crystal  space group  functional  remark  result
beryllium lead phosphide (BePbP2)  I-42d  ML-r2SCAN  without LO-TO splitting  highest phonon wavenumber at q = 0 (without LO–TO splitting) 555 cm-1
Hg2CuBS4  Pnma  ML-DD-RSH-CAM with spin-orbit coupling  -  estimated bandgap 1.85 eV
Fm-3m Au(111) on I222 Ag2BaSnS4(010), fit 3  -  ML-r2SCAN+rVV10 with HSE06 band edges  this method failed a lab check  n-type barrier height 1.00 eV
PoO(SeO3)  Ima2  ML-r2SCANh  -  E_f -0.85 eV atom⁻¹